Compound	Space group	System	Functional	Surface formation energy [J/m²]
trigonal MoZn2C2	P31m, No. 157	(10-10) surface	ML-DFT (r2SCAN)	1.49
Ba3Ca4Ag4	Immm	(011) surface	ML-DFT (r2SCAN)	0.48
Mg16Te13S3	P63/mmc	(11-21) surface	ML-DFT (r2SCAN)	0.46
hexagonal GaSrSi	P63/mmc, No. 194	(10-12) surface	ML-DFT (r2SCAN)	0.76
tetragonal Nd2SiTe	I41/amd, No. 141	(001) surface	ML-r2SCAN+rVV10	0.74
monoclinic PrLaBeSrO6	Pc, No. 7	(11-3) surface	ML-DFT (r2SCAN)	0.89
monoclinic Al23Ni6Y4	C2/m, No. 12	(001) surface	ML-DFT (r2SCAN)	1.39
tetragonal ZnRh2Cr	P4/mmm, No. 123	(100) surface	ML-DFT (r2SCAN)	2.19
tetragonal YInP2	P-4m2, No. 115	(100) surface	ML-DFT (r2SCAN)	0.72
MgSiAsP	I212121	(013) surface	ML-DFT (r2SCAN)	0.87
rhombohedral ErNdB2N4	R32, No. 155	(0001) surface	ML-DFT (r2SCAN)	1.47
trigonal TaO2F	P3121, No. 152	(10-11) surface	ML-DFT (r2SCAN)	0.89